Machine-learning estimates, not calculations

{"compound": "rutile SnO2", "system": "As on interstitial sites with charge +1", "method": "estimated r2SCAN", "kinetic barrier to long-range diffusion [eV]": 0.82}
{"compound": "rutile (TiO2)", "system": "nearest-neighbour configuration of substitutional I on the O site and one Li atom in an interstitial position", "method": "ML-predicted HSE06", "binding energy (positive if they attract) (I_O(+1) + Li_i(+1) → I_O–Li_i(+2)) [eV]": 0.04}
{"compound": "zircon-type HfSiO4", "system": "one Cd atom in place of a host Hf atom with an empty Si lattice site as its nearest neighbour", "method": "surrogate HSE06", "remark": "shallow levels aren't counted", "transition level above valence band (+1/0) [eV]": 0.26}
{"compound": "4H-SiC", "system": "Al_C substitution next to substitutional Ti on the Si sublattice", "method": "ML-HSE06", "remark": "shallow levels aren't counted", "energy of the 0/-1 transition above the valence band top [eV]": 1.6}